Surrogate-model predictions

Formula; Theory; Remark; Work of separation [J/m²]
Pm-3m ScAl3(111) on P42/mnm TaO2(100); surrogate r²SCAN+rVV10; -; 1.8
cubic NdTe(100) grown on cubic ZnSe2(100); surrogate r²SCAN+rVV10; this method failed a lab check: work of separation; 1.4
rhombohedral As(0001) grown on monoclinic BaO2H2(001); surrogate r²SCAN+rVV10; this method failed a lab check: work of separation; 0.3
cubic ErMg(100) grown on cubic Xe(111); surrogate r²SCAN+rVV10; this method failed a lab check: work of separation; 0.5
cubic Ti2C(100) grown on cubic KH(100); surrogate r²SCAN+rVV10; this method failed a lab check: work of separation; 0.8
trigonal Ta2C(0001) grown on rhombohedral RbLuSe2(10-14); surrogate r²SCAN+rVV10; this method failed a lab check: work of separation; 1.2
Pmmn Cu3Al(001) on Fm-3m Cu(100); surrogate r²SCAN+rVV10; -; 3.3
Zr(0001) on TiO2(001) (brookite structure); surrogate r²SCAN+rVV10; this method failed a lab check: a work of adhesion's change between two substrates; 2.8
rhombohedral KErTe2(0001) grown on rhombohedral RbLuS2(10-14); surrogate r²SCAN+rVV10; -; 0.4
hexagonal Nb3Se4(10-10) grown on cubic KTaO3(110); surrogate r²SCAN+rVV10; this method failed a lab check: work of separation; 1.4
Fe(110) on Ta2B(101); surrogate r²SCAN+rVV10; this method has passed no lab check, and failed one on pairs that react; 4.8
cubic Cu3VS4(110) grown on cubic TiPtGe(110); surrogate r²SCAN+rVV10; -; 1.6
tetragonal TiH2(101) grown on cubic Na2Se(111); surrogate r²SCAN+rVV10; this method failed a lab check: work of separation; 0.3
La(111) on NaF(001); surrogate r²SCAN+rVV10; this method failed a lab check: a work of adhesion's change between two substrates; 0.5
R-3c AlF3(01-12) on P212121 Ag2GeO3(010); surrogate r²SCAN+rVV10; -; 1
P63/mmc Ti3SiC2(0001) on I4/mcm Hf2Ge(101); surrogate r²SCAN+rVV10; -; 3.6